* LaNi2GaAs in P4/nmm: ML-DFT (r2SCAN) highest plasma frequency 4.50 eV
* Zr8Cu2Tc3Ir2C6 in P4mm: ML-DFT (r2SCAN) resistivity times mean free path along worst axis 90 ×10⁻¹⁶ Ω m²
* AgIn4GaTe8 in P-42m: ML-r2SCAN+rVV10 and r2SCAN highest polar longitudinal frequency 208 cm-1
* LiIn3P2Te2 in P-4m2: ML-r2SCAN+rVV10 vibrational free energy (600 K) -169 meV/atom